Surrogate-model predictions

Compound	Space group	System	Functional	Remark	Transition level above valence band (+2/+1) [eV]
cubic Sc2O3	Ia-3	first-neighbour pair formed by Mg occupying one Sc site and one Be atom in an interstitial position	ML-estimated HSE06	shallow levels aren't counted	0.08